Estimates, from a fitted model

For each compound: ML-estimated C44 [gigapascals]; ML-estimated characteristic Debye temperature [K]; ML-estimated Young modulus [GPa]; ML-estimated highest Raman-active frequency [meV]
HfSc3Zn6 = 58 330 134 31.2
Ru0.99Rh0.01 = 189 550 477 32.4
Sc3Sn = 39.2 310 98 30.6
La3PrLu3PO13 = 61 400 162 107
LaH3Se3 = 15.7 200 33.3 270
W3Sb6.4Te0.6 = 68 260 156 29.7
VGaPt2 = 102 230 154 26.3
Li2NdP = 37.0 350 80 47.4
YNi2O2C = 55 440 181 130
TbGa9Fe4Ge6 = 58 370 161 39.5
F2 = 1.66 160 8.9 137
FeAlF2 = 41.7 420 104 66.8
Sn3Ir = 49.9 250 132 24.4
SrRbF3 = 16.3 290 55 40.2
Ta0.9W0.1 = 85 270 208 22.3
Ag0.9Sb0.1 = 31.6 190 71 18.3
NbTi0.85V0.15Cr = 46.3 360 138 42.5
Fe0.32Pt0.68 = 108 290 233 26.7
YbGa3 = 48.8 260 102 26.8
LiTi = 25.9 350 43.6 43.1
Na3Ho3As4 = 33.9 270 79 26.8
Co1.5Li0.5N = 58 440 167 85.5
Ca2PdBF9 = 23.6 350 60 110
Ni0.982Mn0.018Se2H2 (P-3m1, #164) = 12.1 230 37.6 239